# Machine-learning estimates

According to ML-DFT (r2SCAN), orthorhombic Ba₂Ga₃Pt [Pmm2] has an imaginary dielectric function ε_2 (interband only) at 0.5 eV of 47.
According to ML-DFT (r2SCAN), trigonal Ir₂LaMg₁₆SrZn₂ [P3m1] has an imaginary dielectric function ε_2 (interband only) at 0.5 eV of 125.
According to ML-DFT (r2SCAN), tetragonal La₉Mg₂Sc [P4/mmm] has an imaginary dielectric function ε_2 (interband only) at 0.5 eV of 104.
At the ML-DFT (r2SCAN) level, tetragonal GaTaTe₄W₂ [I4/mmm] shows an imaginary dielectric function ε_2 (interband only) at 0.5 eV of 9.7.
According to ML-DFT (r2SCAN), monoclinic Cu₂La₃Ni₄ [C2/m] has an imaginary dielectric function ε_2 (interband only) at 0.5 eV of 66.
According to ML-DFT (r2SCAN), TaB5 [Cmmm] has an imaginary dielectric function ε_2 (interband only) at 0.5 eV of 51.
At the ML-DFT (r2SCAN) level, tetragonal Al₂CaSc [P4/mmm] shows an imaginary dielectric function ε_2 (interband only) at 0.5 eV of 16.6.
At the ML-DFT (r2SCAN) level, YScPtIn [P4mm] shows an imaginary dielectric function ε_2 (interband only) at 0.5 eV of 42.8.
At the ML-DFT (r2SCAN) level, triclinic Si₅Y₂ [P1̄] shows an imaginary dielectric function ε_2 (interband only) at 0.5 eV of 63.
According to ML-DFT (r2SCAN), tetragonal Au₃Sr₂ [P4/mbm] has an imaginary dielectric function ε_2 (interband only) at 0.5 eV of 40.0.
At the ML-DFT (r2SCAN) level, cubic CrMo₄V₂Y₂ [Fm3̄m] shows an imaginary dielectric function ε_2 (interband only) at 0.5 eV of 86.
According to ML-DFT (r2SCAN), tetragonal Pd₂ScTh₂ [P4/mbm] has an imaginary dielectric function ε_2 (interband only) at 0.5 eV of 97.
At the ML-DFT (r2SCAN) level, trigonal NiPd₂Sn₆ [P3̄1m] shows an imaginary dielectric function ε_2 (interband only) at 0.5 eV of 91.
According to ML-DFT (r2SCAN), La2CuAu [P21/m] has an imaginary dielectric function ε_2 (interband only) at 0.5 eV of 77.
At the ML-DFT (r2SCAN) level, orthorhombic CaRh₅Zr₂ [Pbam] shows an imaginary dielectric function ε_2 (interband only) at 0.5 eV of 63.
According to ML-DFT (r2SCAN), orthorhombic PdScZn₂ [Pmmn] has an imaginary dielectric function ε_2 (interband only) at 0.5 eV of 47.
According to ML-DFT (r2SCAN), trigonal Bi₂CuPd₁₂Pt₁₂ [P3̄m1] has an imaginary dielectric function ε_2 (interband only) at 0.5 eV of 155.
According to ML-DFT (r2SCAN), monoclinic Au₈CaMg₂ [C2/m] has an imaginary dielectric function ε_2 (interband only) at 0.5 eV of 86.
According to ML-DFT (r2SCAN), monoclinic Ba₆CoIn₄V₁₀ [C2/m] has an imaginary dielectric function ε_2 (interband only) at 0.5 eV of 37.8.
At the ML-DFT (r2SCAN) level, orthorhombic AuCuLa₂Mg₄ [Amm2] shows an imaginary dielectric function ε_2 (interband only) at 0.5 eV of 60.
At the ML-DFT (r2SCAN) level, orthorhombic Ga₈Ti₃Zn₃ [Immm] shows an imaginary dielectric function ε_2 (interband only) at 0.5 eV of 63.
At the ML-DFT (r2SCAN) level, orthorhombic PTa₅V₆ [Immm] shows an imaginary dielectric function ε_2 (interband only) at 0.5 eV of 112.
According to ML-r2SCAN+rVV10, rhombohedral CN₃S₃Y₈ [R3̄m] has an imaginary dielectric function ε_2 (interband only) at 0.5 eV of 27.1.
According to ML-DFT (r2SCAN), tetragonal AlCo₂Rh₅Sr₂ [P4/mbm] has an imaginary dielectric function ε_2 (interband only) at 0.5 eV of 59.
At the ML-DFT (r2SCAN) level, monoclinic Au₅Cu₅Pt₄Si₂ [Cm] shows an imaginary dielectric function ε_2 (interband only) at 0.5 eV of 93.
At the ML-DFT (r2SCAN) level, Pd4CuGaP [P4/mmm] shows an imaginary dielectric function ε_2 (interband only) at 0.5 eV of 36.7.
According to ML-DFT (r2SCAN), hexagonal Cu₆Hf₂Mg [P6/mmm] has an imaginary dielectric function ε_2 (interband only) at 0.5 eV of 90.
According to ML-DFT (r2SCAN), rhombohedral Nb₃Ru₄Sn [R3̄m] has an imaginary dielectric function ε_2 (interband only) at 0.5 eV of 59.
At the ML-DFT (r2SCAN) level, Ca4ZnSr3 [R-3] shows an imaginary dielectric function ε_2 (interband only) at 0.5 eV of 78.
According to ML-DFT (r2SCAN), trigonal InMnNiRh [P3̄m1] has an imaginary dielectric function ε_2 (interband only) at 0.5 eV of 31.8.
According to ML-DFT (r2SCAN), cubic Cr₂NTa₃ [P4₁32] has an imaginary dielectric function ε_2 (interband only) at 0.5 eV of 75.
According to ML-DFT (r2SCAN), BaF2Zn2Ga2 [R-3m] has an imaginary dielectric function ε_2 (interband only) at 0.5 eV of 4.6.